Output of a DFT surrogate (not calculations)

ML-r²SCAN+rVV10 with HSE06 band edges run on Sr9As16Te9 (Pmn21, orthorhombic), N substitutional on As, in the growth environment that most promotes this defect (remark: further charges may be stable) finished: midgap formation energy = 2.12 eV
ML-DFT-r2SCAN run on WP2/O-terminated diamond(111) interface finished: energy per unit interface area = -2.77 J/m²